Neural-network predictions for possibly hypothetical materials (not first-principles results):

## amorphous Sb72Sr17Ti11 oxynitride with 7% N
ML-DFT (r2SCAN) results
remark: a learned potential made the glass
form. energy: -1.97 eV per atom

## (010)-oriented Ga5As3S3 surface (space group Pmm2)
an ML model of the study of adsorption in HSE06 (starting from r2SCAN's structures) results
OH adsorption energy (HSE06): 0.41 eV

## Cr3Si on α-Ga2O3(0001)
ML-DFT (r2SCAN) results
interface energy per unit area: 1.05 J m⁻²

## SrB2O4 (space group R-3)
ML-hybrid DFT (HSE06) results
high-frequency dielectric constant ε∞: 2.46